Properties predicted by machine learning (not calculations):

ML-r2SCAN+U run on Co2S2O7 in P-1, #2 finished: hole mass = 10.8 m_e
an ML model of a dielectric-dependent hybrid + spin-orbit coupling run on interface of BiScO3 with LaAlxY1−xO3 (x = 0.5), coherently strained to (001)-oriented BaSnO3 (remark: this method failed a lab check) finished: hole barrier from the first layer into the second = 0.67 eV
ML-r2SCAN and r2SCAN+rVV10 run on K3SbO4 in Pnma, #62 finished: static dielectric constant = 7.2
ML-r2SCAN run on Pt2VGa(001) in C2/m, #12 finished: work function = 4.61 eV